# Values estimated by a neural network for known or invented materials

When Mg$_{4}$IrPt$_{3}$ (P4/mmm, tetragonal) is calculated with ML-DFT (r2SCAN), the ħω_p is 5.73 eV.
When amorphous Ge88Al12 oxide is calculated with ML-r2SCAN+rVV10 (remark: a learned potential made the glass), the Young's modulus (Y) is 47.5 GPa.